Estimates only: a machine-learned model predicted what each named method would give, and no value below is a calculation or measurement. Some random noise has been added.

The separation energy per unit area (after relaxation, impurity kept on the side that minimizes the energy) for an overlayer of Ga(010) on TiSi(001) (FeB structure) with 11.9 atoms of Cl per square nanometre at the buried interface (remark: not checked against measurements), according to ML-estimated r2SCAN, is 0.0 J/m2.
For a pair of adjacent defects in HfO2 (Pca21) comprising As substituting for O and the N_O substitutional defect, we find the ML-estimated HSE06 pair stabilization energy (energy saved by combining two neutral defects into a neutral complex) to be 1.3 eV.
Within the ML-estimated HSE06 approximation, the neutral-pair binding energy for the nearest-neighbour pair of H substituting for As and the Sc-on-Al substitution in AlAs takes the value about 0.9 eV.
Modelling the nearest-neighbour pair of an interstitial Cr atom and interstitial Mo in silicon with ML-estimated HSE06, one finds that the neutral binding energy (referenced to the two isolated neutral defects, positive if pairing is favoured) is 1.2 eV.
